Neural-network predictions for known or invented materials

Formula, Theory, Result
R-3m KLuS2(10-14) on Pbcn AlTaO4(010), ML-r2SCAN+rVV10 with HSE06 band edges, ΔE_v (KLuS2 relative to AlTaO4) 2.09 eV
sulvanite-type Cu3VSe4(100)/SnSe(010) (Cmcm), ML-r2SCAN+rVV10 with HSE06 band edges, ΔE_v (Cu3VSe4 relative to SnSe) -0.67 eV
"I-4 Hg2GeSe4(001) on F-43m GaP(110), fit 2", ML-r2SCAN+rVV10 with HSE06 band edges, ΔE_v (Hg2GeSe4 relative to GaP) -0.22 eV
Fm-3m SrO(100) on P21/c Ag2SiS3(001), ML-r2SCAN+rVV10 with HSE06 band edges, ΔE_v (SrO relative to Ag2SiS3) -0.04 eV
cubic YN(100)/α-SeO2(100), ML-r2SCAN+rVV10 with HSE06 band edges, ΔE_v (YN relative to SeO2) 3.61 eV
hexagonal GaN(10-10)/cubic SrSe(100), ML-r2SCAN+rVV10 with HSE06 band edges, ΔE_v (GaN relative to SrSe) -0.49 eV
tetragonal Ca4As2O(001)/orthorhombic GeS(001), ML-r2SCAN+rVV10 with HSE06 band edges, ΔE_v (Ca4As2O relative to GeS) 0.28 eV
hexagonal CdS(11-20)/rhombohedral LaAlO3(01-12), ML-r2SCAN+rVV10 with HSE06 band edges, ΔE_v (CdS relative to LaAlO3) 0.59 eV